Q: What does ML-r2SCAN give for Ba₂CaSi₂O₇ [C2/c, #15] (at 300 K)?
A: The k_L (no isotope scattering) is 2.24 W/m-K.

Task: estimate the ML-r2SCAN result for manganese(II) titanate [P1̄, #2].
Answer: directionally averaged lattice thermal conductivity κ_l at 300 K for a monoisotopic composition (Peierls–Boltzmann equation, r2SCAN) 5.7 W/m-K

Task: estimate the ML-r2SCAN result for SrGa₂As₂ [P2/m, #10].
Answer: directionally averaged lattice thermal conductivity κ_l at 300 K for a monoisotopic composition (Peierls–Boltzmann equation, r2SCAN) 4.6 W/m-K

Task: estimate the ML-r2SCAN+rVV10 result for Zn₄Te₃O [P1, #1] (at 300 K).
Answer: k_L (no isotope scattering) 4.1 W/m-K

Q: What does ML-r2SCAN give for AcOSe [Cmce, #64]?
A: The directionally averaged lattice thermal conductivity κ_l at 300 K for a monoisotopic composition (Peierls–Boltzmann equation, r2SCAN) is 3.06 W/m-K.

Task: estimate the ML-r2SCAN result for Al₂Y₃As₃Te₃ [Pmm2, #25].
Answer: directionally averaged lattice thermal conductivity κ_l at 300 K for a monoisotopic composition (Peierls–Boltzmann equation, r2SCAN) 4.3 W/m-K

Q: What does ML-r2SCAN+rVV10 give for RbYZnTe₃ [Cmcm, #63] (at 300 K)?
A: The k_L (no isotope scattering) is 1.16 W/m-K.

Task: estimate the ML-r2SCAN result for nickel(IV) oxide [P1̄, #2] (at 300 K).
Answer: k_L (no isotope scattering) 88 W/m-K

Task: estimate the ML-r2SCAN+rVV10 result for distrontium divanadate [P1̄, #2].
Answer: directionally averaged lattice thermal conductivity κ_l at 300 K for a monoisotopic composition (Peierls–Boltzmann equation, r2SCAN) 1.66 W/m-K

Task: estimate the ML-r2SCAN result for Mg₄SnSi [R3̄m, #166] (at 300 K).
Answer: k_L (no isotope scattering) 5.9 W/m-K

Task: estimate the ML-r2SCAN result for TiV₆SnO₁₂ [R3, #146].
Answer: directionally averaged lattice thermal conductivity κ_l at 300 K for a monoisotopic composition (Peierls–Boltzmann equation, r2SCAN) 7.3 W/m-K

Task: estimate the ML-r2SCAN result for MgZnSn2As4 [I-4].
Answer: directionally averaged lattice thermal conductivity κ_l at 300 K for a monoisotopic composition (Peierls–Boltzmann equation, r2SCAN) 13.0 W/m-K

Q: What does ML-r2SCAN give for CsKH6C8O8 [I4/mmm]?
A: The directionally averaged lattice thermal conductivity κ_l at 300 K for a monoisotopic composition (Peierls–Boltzmann equation, r2SCAN) is 0.97 W/m-K.

Task: estimate the ML-r2SCAN result for Al4SnO8 [C2/m] (at 300 K).
Answer: k_L (no isotope scattering) 22.3 W/m-K

Task: estimate the ML-r2SCAN+rVV10 result for LiDySe₂ [R3̄m, #166] (at 300 K).
Answer: k_L (no isotope scattering) 2.55 W/m-K

Task: estimate the ML-r2SCAN result for K₃Na₃Se₄S₂ [P6̄2m, #189] (temperature: 300).
Answer: directionally averaged lattice thermal conductivity κ_l at 300 K for a monoisotopic composition (Peierls–Boltzmann equation, r2SCAN) 1.00 W/m-K